Learned estimates of DFT results for materials that may not exist (not first-principles results).

crystal; space group; theory; elastic constant (C12) [GPa]
SrBiO4; I41md; ML-r²SCAN+U; 21
Nb7Cu3O19; P63/m; ML-r²SCAN+U; 157
Cu6PdPt; P4/mmm; ML-r²SCAN; 154
GeSb3S6; Cmc21; ML-r²SCAN+rVV10; 19